A fitted model's guesses for possibly hypothetical materials (not calculations):

## amorphous Na72Bi28 oxide
ML-r²SCAN with HSE06's shift results
remark: a learned potential made the glass; this method failed a lab check
refractive index n at λ = 633 nm: 1.985

## YCaIO6 in P-31c, No. 163
ML-r2SCAN results
mean atomic volume: 14.0 A^3/atom

## BiGa2La4P in Cmcm, No. 63
ML-r2SCAN results
single-crystal elastic constant C11: 102 GPa

## Ga3Rh4PdY2 in P-4m2, No. 115
ML-r2SCAN results
R at λ = 633 nm: 57.8 %

## ZrPS in P4/nmm, No. 129
ML-r2SCAN results
E: 174 GPa

## Bi4Gd2Te2SeO18 in P-1, No. 2, at a temperature of 300 K
ML-r2SCAN results
frequency at which the normalised accumulated lattice thermal conductivity reaches 90%: 202 cm-1

## BiHfSbS6 in P-31c
ML-r²SCAN shifted to the HSE06 gap+SOC results
Abbe number Vd: 6.5

## CsO3 in P21/c, No. 14
ML-r²SCAN and HSE06 results
wavenumber of the most intense infrared band: 916 cm-1